Estimates, from a fitted model

For each compound: ML-estimated C11 [GPa]; ML-estimated Debye temperature [K]; ML-estimated volume per atom [Å³ per atom]; ML-estimated linear thermal expansion coefficient [10⁻⁶ K⁻¹]; ML-estimated Young modulus [GPa]
Ge0.9Sn0.1Se (R3m, #160): 80 217 24.0 15.1 43.9
Mg0.92Mn0.08O2H2: 140 568 8.17 15.3 85
Ge7Mn3: 160 383 15.29 18.1 145
Co0.98Mn0.02H2O2: 130 441 8.03 16.7 79
Gd3ScO6: 240 415 14.62 8.7 171
HoNbRh11: 350 376 14.98 8.4 282
ZnAu0.92Pt0.08: 170 196 15.56 20.3 84
SeS2 (P41212, #92): 14 164 26.0 31.6 18.5